Neither calculated nor measured, every value below is a machine-learned model's estimate of what the named method would find. Some random noise has been added.

Evaluating the E_b (neutral pair from neutral constituents, positive = bound) for the Mg-Pd pair (Mg_{B}–Pd_{i}) in h-BN (P6_3/mmc, hexagonal) with ML-estimated HSE06 gives 5.1 eV.
Modelling Mo on B's site next to interstitial Ag in h-BN (P63/mmc) with ML-estimated HSE06, one finds that the pair binding energy (isolated defects minus complex) for neutral defects is 1.5 eV.
We report the ML-estimated HSE06 pair binding energy (neutral charge states, negative if unbound) for an extra Al atom on the monolayer and one Ni atom adsorbed on the sheet on neighbouring sites in 1L MoS2 as 1.8 eV.
Checked the ML-estimated HSE06 binding energy (positive if they attract) (between neutral defects) for a lanthanum substitutional on magnesium paired with a cadmium substitutional on magnesium in cubic magnesium oxide (MgO) (Fm-3m, No. 225) and got 0.66 eV.
With ML-estimated HSE06, the binding energy E<sub>b</sub> for neutral pair from neutral constituents (positive if bound) for the P-Ag pair (P<sub>As</sub>–Ag<sub>i</sub>) in cubic BAs (F-43m) is 0.8 eV.
Evaluating the binding energy (positive if they attract) (between neutral defects) for Bi on O's site next to P on O's site in alpha-SnO (P4/nmm) with ML-estimated HSE06 gives 0.72 eV.
The ML-estimated HSE06 pair binding energy (energy of the isolated neutral defects minus that of the neutral pair) for a defect pair in 1L WSe2 with the Be_W substitutional defect next to the Sc adatom is 4.39 eV.
For the As_Ga–Ni_i center in beta-Ga2O3 (C2/m), we find the ML-estimated HSE06 binding energy of the complex (neutral defects, positive means attraction) to be 1.26 eV.
Modelling an Auᵢ-W_C pair in carbon (Fd-3m) with ML-estimated HSE06, one finds that the binding energy of the complex for neutral defects (positive = bound) is 1.6 eV.
The ML-estimated HSE06 value of the binding energy (positive if they attract) (between neutral defects) for a V_O-Ba_Zn pair in wurtzite ZnO is 0.84 eV.
[ML-estimated HSE06] The association energy for neutral pair from neutral constituents (energy cost of separating the pair) for P<sub>As</sub>-Ru<sub>Ga</sub> in gallium monoarsenide is -0.10 eV.
The table lists the ML-estimated HSE06 binding energy (positive if they attract) (between neutral defects) for the arsenic-nitrogen pair (As_O–N_O) in wurtzite beryllium oxide (P63mc) as 2.3 eV.
In ML-estimated HSE06, the binding energy (positive if they attract) (between neutral defects) associated with a pair made of a chlorine atom occupying an oxygen lattice site and an oxygen vacancy in cubic Y2O3 is 0.0 eV.
If ML-estimated HSE06 is used for Hf on In's site next to interstitial F in zinc-blende InP (F-43m), the resulting binding energy (positive if they attract) (between neutral defects) is 2.11 eV.
